Machine-learning estimates, not calculations

[ML-r2SCAN+rVV10] Mo2B(001) on top of Zr3Te(110): work of separation = 4.53 J/m²
[ML-r2SCAN+rVV10] MoP(10-10) on top of BaF2(110) (remark: this method failed a lab check: work of separation): work of separation = 0.36 J/m²
[ML-r2SCAN+rVV10] Pm-3m BaSnO3(100) on Pnnm FeAs2(101): work of separation = 2.04 J/m²
[ML-r2SCAN+rVV10] Mo2N(101) on top of TmIn3(110): work of separation = 3.45 J/m²
[ML-r2SCAN+rVV10] Ac(111) on top of LaYO3(100) (remark: this method failed a lab check: work of separation): work of separation = 1.36 J/m²
[ML-r2SCAN+rVV10] YGe3(001) on top of NiSb(10-10): work of separation = 1.23 J/m²
[ML-r2SCAN+rVV10] P-3m1 SrMg2Sb2(10-11) on P63/m Si3N4(10-10): work of separation = 1.67 J/m²
[ML-r2SCAN+rVV10] NiSi(210) (MnP structure)/Fe(110) interface (remark: this method has passed no lab check, and failed one on pairs that react): work of separation = 3.6 J/m²
[ML-r2SCAN+rVV10] CaSnO3(001) (orthorhombic perovskite structure)/Al(111) interface (remark: this method failed a lab check: a work of adhesion's change between two substrates): work of separation = 1.94 J/m²
[ML-r2SCAN+rVV10] Mo-terminated Mo3Si(110) (A15 structure)/Cu(111) interface (remark: this method has passed no lab check, and failed one on pairs that react): work of separation = 4.1 J/m²
[ML-r2SCAN+rVV10] NbIr(101) on top of InSb(110) (remark: this method failed a lab check: work of separation): work of separation = 1.84 J/m²
[ML-r2SCAN+rVV10] ScNi2(111) on top of V(110): work of separation = 5.07 J/m²
[ML-r2SCAN+rVV10] K2PtCl6(111) on top of CrGeTe3(0001): work of separation = 0.3 J/m²
[ML-r2SCAN+rVV10] BaMoO3(100) on top of ScAl3(110): work of separation = 2.43 J/m²
[ML-r2SCAN+rVV10] AuSn4(001) on top of MnAl(001): work of separation = 2.25 J/m²
[ML-r2SCAN+rVV10] LaYO3(001) on top of ScNiBi(110): work of separation = 2.06 J/m²